Output of a DFT surrogate for materials that may not exist:

We ran ML-r2SCAN+rVV10 on Cu$_2$Ag$_4$As$_3$Pt$_3$ in I$\bar{4}$m2, tetragonal and found that its G-modulus is 28.3 GPa.